Compound & Symmetry & Method & Result \\
\hline
triclinic C₁₆H₃₆I₈Ag₄O₄Pb₃ & No. 2 & ML-r2SCAN+rVV10 & mh* 2.03 m0 \\
Tl2Ag2ZrS4 & C2/m & ML-r2SCAN meta-GGA & mh* 0.81 m0 \\
trigonal K₄AgBr₅ (potassium silver bromide) & No. 156 & ML-r2SCAN+rVV10 & mh* 3.9 m0 \\
rhombohedral AlBrIMnO₁₂Pb₂ & No. 146 & ML-r2SCAN+rVV10 & mh* 5.1 m0 \\
orthorhombic HgPbP₁₄ (mercury lead phosphide) & No. 62 & ML-r2SCAN meta-GGA & mh* 1.42 m0 \\
orthorhombic C₃H₄BrN₃O₃Pb & No. 33 & ML-r2SCAN+rVV10 & mh* 2.94 m0 \\
triclinic C₁₄H₁₈ClVO₂ & No. 2 & ML-r2SCAN+rVV10 & mh* 19.5 m0 \\
triclinic Fr₂CsTaTe₄ (francium cesium tantalum telluride) & No. 2 & ML-r2SCAN+rVV10 & mh* 1.90 m0 \\
tetragonal KNaMo₃O₁₀ (potassium sodium molybdenum oxide) & No. 113 & ML-r2SCAN meta-GGA & mh* 7.7 m0 \\
tetragonal AsCu₂LiS₄ & No. 121 & ML-r2SCAN+rVV10 & mh* 0.89 m0 \\
monoclinic C₁₂H₆N₂O₂S₂ & No. 14 & ML-r2SCAN+rVV10 & mh* 4.8 m0 \\
monoclinic C₃H₅N₇O₇ & No. 7 & ML-r2SCAN+rVV10 & mh* 12.5 m0 \\
triclinic Ba₉CN₁₀OPa₂ & No. 2 & ML-r2SCAN meta-GGA & mh* 2.61 m0 \\
hexagonal InLaO₃ (indium lanthanum oxide) & No. 194 & ML-r2SCAN meta-GGA & mh* 2.35 m0 \\
monoclinic C₁₂H₁₄Br₄O₄Zn & No. 15 & ML-r2SCAN+rVV10 & mh* 6.7 m0 \\
trigonal MgCa₄Te₅ (magnesium calcium telluride) & No. 156 & ML-r2SCAN+rVV10 & mh* 0.94 m0 \\
TlCaO2Cl & P21/m & ML-r2SCAN meta-GGA & mh* 3.7 m0 \\
C4H4BrN2KO3 & C2/c & ML-r2SCAN+rVV10 & mh* 10.6 m0 \\
trigonal Hg₂CdO₃ (mercury cadmium oxide) & No. 164 & ML-r2SCAN meta-GGA & mh* 1.36 m0 \\
Bi4Se4IBrCl2 & P21 & ML-r2SCAN+rVV10 & mh* 1.28 m0 \\
tetragonal Bi₂Fe₂O₃Se₂ & No. 139 & ML-r2SCAN meta-GGA & mh* 4.3 m0 \\
monoclinic HLi₂O₁₉P₅Ti₂V & No. 14 & ML-r2SCAN+U & mh* 23.7 m0 \\
Sr3Al2N4 & Pnma & ML-r2SCAN meta-GGA & mh* 2.98 m0 \\
trigonal H₂IRb₃ & No. 164 & ML-r2SCAN+rVV10 & mh* 3.23 m0 \\
orthorhombic ordered Na₀.₅Li₀.₅N & No. 62 & an ML model of a calculation of effective masses (r2SCAN on HSE06's structure, without spin-orbit coupling) & mean hole effective mass mh* 1.87 m0 \\
orthorhombic Mg₃RuO₅ (magnesium ruthenium oxide) & No. 63 & ML-r2SCAN meta-GGA & mh* 3.8 m0 \\
orthorhombic Ba₂AcTaN₄ (barium actinium tantalum nitride) & No. 31 & ML-r2SCAN meta-GGA & mh* 1.48 m0 \\
orthorhombic O₂Rb₃S₂V & No. 42 & ML-r2SCAN meta-GGA & mh* 2.76 m0 \\
monoclinic C₈H₁₈Se₂Te & No. 15 & ML-r2SCAN+rVV10 & mh* 5.5 m0 \\
orthorhombic ordered Ba₀.₇₅Sr₀.₂₅LiYSe₃ & No. 63 & ML-r2SCAN meta-GGA & mh* 0.87 m0 \\
tetragonal intermetallic Cs₄Pb₈Sn & No. 107 & ML-r2SCAN+rVV10 & mh* 0.46 m0 \\
Ra3BiP & Im-3m & ML-r2SCAN+rVV10 & mh* 0.44 m0 \\